Machine-learning estimates, not calculations

Crystal & Theory & Remark & Result \\
\hline
NbP(101) (I4$_{1}$md) grown on AgBr(110) (Fm$\bar{3}$m) & surrogate r2SCAN+rVV10 & this method failed a lab check: work of separation & work of interfacial separation 1.5 J/m2 \\
MnBi(10$\bar{1}$0) (P6$_{3}$/mmc) grown on RuIn$_{3}$(101) (P4$_{2}$/mnm) & surrogate r2SCAN+rVV10 & this method failed a lab check: work of separation & work of interfacial separation 1.56 J/m2 \\
Y$_{2}$O$_{3}$(110) with an Ag(001) overlayer & surrogate r2SCAN+rVV10 & this method failed a lab check: a work of adhesion's change between two substrates & work of separation (WoS) 0.87 J/m2 \\
Fd-3m Ge(110) on Fm-3m SrCl2(110) & surrogate r2SCAN+rVV10 & - & work of interfacial separation 0.39 J/m2 \\
HfH$_{2}$(101) (I4/mmm) grown on Al(111) (Fm$\bar{3}$m) & surrogate r2SCAN+rVV10 & - & work of interfacial separation 2.03 J/m2 \\
VIr$_{3}$(110) (Pm$\bar{3}$m) grown on LaGa$_{2}$(0001) (P6/mmm) & surrogate r2SCAN+rVV10 & - & work of interfacial separation 4.01 J/m2 \\
I4/mmm Pt2Si(100) on P-3m1 CaCd2Sb2(0001) & surrogate r2SCAN+rVV10 & this method failed a lab check: work of separation & work of interfacial separation 1.51 J/m2 \\
NdSb(100) (Fm$\bar{3}$m) grown on V(100) (Im$\bar{3}$m) & surrogate r2SCAN+rVV10 & - & work of interfacial separation 2.22 J/m2 \\
Zr-terminated ZrB$_{2}$(0001) with a CoAl(110) overlayer & surrogate r2SCAN+rVV10 & this method has passed no lab check, and failed one on pairs that react & work of separation (WoS) 4.47 J/m2 \\
VNi$_{3}$(001) (I4/mmm) grown on Al(100) (Fm$\bar{3}$m) & surrogate r2SCAN+rVV10 & - & work of interfacial separation 4.46 J/m2 \\
W(110) (Pm$\bar{3}$n) grown on PdGe(111) (Pnma) & surrogate r2SCAN+rVV10 & - & work of interfacial separation 3.85 J/m2 \\
Pnma NaMgF3(101) on Fm-3m LiBr(100) & surrogate r2SCAN+rVV10 & - & work of interfacial separation 0.68 J/m2 \\
Pmn21 AgCd2GaS4(100) on P3121 BiPO4(10-10) & surrogate r2SCAN+rVV10 & - & work of interfacial separation 0.86 J/m2 \\
Ni(111) (Fm$\bar{3}$m) grown on Pt(100) (Fm$\bar{3}$m) & surrogate r2SCAN+rVV10 & - & work of interfacial separation 4.42 J/m2 \\
ScPd$_{3}$(110) (Pm$\bar{3}$m) grown on LaS(100) (Fm$\bar{3}$m) & surrogate r2SCAN+rVV10 & - & work of interfacial separation 2.33 J/m2 \\
Mo$_{3}$Si(111) (Pm$\bar{3}$n) grown on ZrO$_{2}$(111) (Fm$\bar{3}$m) & surrogate r2SCAN+rVV10 & this method failed a lab check: work of separation & work of interfacial separation 2.04 J/m2 \\
Pm-3m LaB6(111) on Pnnm FeAs2(010) & surrogate r2SCAN+rVV10 & this method failed a lab check: work of separation & work of interfacial separation 1.48 J/m2 \\
TiB$_{2}$(0001) (P6/mmm) grown on LiNbO$_{2}$(0001) (P6$_{3}$/mmc) & surrogate r2SCAN+rVV10 & this method failed a lab check: work of separation & work of interfacial separation 1.76 J/m2 \\
NiB(010) (Cmcm) grown on Ni$_{2}$In$_{3}$(01$\bar{1}$1) (P$\bar{3}$m1) & surrogate r2SCAN+rVV10 & - & work of interfacial separation 2.13 J/m2 \\
IrO$_{2}$(110) (P4$_{2}$/mnm) grown on RbI(100) (Fm$\bar{3}$m) & surrogate r2SCAN+rVV10 & this method failed a lab check: work of separation & work of interfacial separation 0.8 J/m2 \\
ScSb(100) (Fm$\bar{3}$m) grown on Cu$_{2}$ZnGeTe$_{4}$(001) (I$\bar{4}$) & surrogate r2SCAN+rVV10 & this method failed a lab check: work of separation & work of interfacial separation 1.16 J/m2 \\
P63/mmc Tl(0001) on I4/m Ba2CaWO6(110) & surrogate r2SCAN+rVV10 & this method failed a lab check: work of separation & work of interfacial separation 0.62 J/m2 \\
SrGa$_{4}$(101) (I4/mmm) grown on Zr$_{3}$O(10$\bar{1}$1) (R$\bar{3}$c) & surrogate r2SCAN+rVV10 & - & work of interfacial separation 2.95 J/m2 \\
Ba$_{3}$SnO(110) (Pm$\bar{3}$m) grown on LuRh$_{2}$(110) (Fd$\bar{3}$m) & surrogate r2SCAN+rVV10 & - & work of interfacial separation 1.81 J/m2 \\